Estimates for ideal, clean interfaces

| crystal | functional | remark | result |
|---|---|---|---|
| rhombohedral RbLuO₂ (0001) covered by tetragonal BaMoO₄ (101) | ML-estimated r2SCAN+rVV10 | - | work of separation (WoS) 0.48 J m-2 |
| P-6m2 MoC(11-20) on Pmmn TaNi3(001) | ML-estimated r2SCAN+rVV10 | - | work of separation (WoS) 4.41 J m-2 |
| I4/mcm Ir3Si(110) on Fm-3m Co2FeAl(110) | ML-estimated r2SCAN+rVV10 | - | work of separation (WoS) 4.95 J m-2 |
| oP₁₀-CrB₄ (101) covered by monoclinic Sr₂Ru₃O₁₀ (101̄) | ML-estimated r2SCAN+rVV10 | - | work of separation (WoS) 3.39 J m-2 |
| pyrite-type CuS₂ (100) covered by rhombohedral HgIn (101̄4) | ML-estimated r2SCAN+rVV10 | - | work of separation (WoS) 0.82 J m-2 |
| tetragonal ZnSnAs₂ (110) covered by cubic V₃Si (110) | ML-estimated r2SCAN+rVV10 | this method failed a lab check: work of separation | work of separation (WoS) 3.63 J m-2 |
| γ-AgI (110) covered by tetragonal Ga₂AsP (112) [zincblende (110)] | ML-estimated r2SCAN+rVV10 | - | work of separation (WoS) 0.55 J m-2 |
| cubic CsF (100) covered by α2-Ti₃Al (0001) | ML-estimated r2SCAN+rVV10 | this method failed a lab check: work of separation | work of separation (WoS) 0.8 J m-2 |
| Hf(0001) on PbWO4(101) (scheelite structure) | ML-estimated r2SCAN+rVV10 | this method failed a lab check: a work of adhesion's change between two substrates | interfacial cleavage energy 1.74 J m-2 |
| P4/mmm NbIr(110) on P63/mmc Ho(10-10) | ML-estimated r2SCAN+rVV10 | - | work of separation (WoS) 3.83 J m-2 |
| Fm-3m Al(110) on Cmcm AgCuS(001) | ML-estimated r2SCAN+rVV10 | this method failed a lab check: work of separation | work of separation (WoS) 1.94 J m-2 |
| hexagonal Ru (101̄1) covered by tetragonal TiGa₃ (101) | ML-estimated r2SCAN+rVV10 | - | work of separation (WoS) 4.6 J m-2 |